Machine-learning estimates, not calculations

1. 4H-SiC, first-neighbour pair formed by the F_i defect and Al occupying one C site: ML-HSE06 (remark: shallow levels aren't counted) ε(+1/0) referenced to the valence band edge 1.29 eV
2. m-HfO2, Ti on Hf's site next to interstitial Cu: estimated HSE06 binding energy associated with Ti_Hf(-1) + Cu_i(-1) → Ti_Hf–Cu_i(-2) 0.27 eV
3. α-Al2O3 in R-3c, Ga on O's site next to interstitial Li: ML-estimated HSE06 (remark: shallow levels aren't counted) energy of the -1/-3 transition below the conduction band bottom 0.04 eV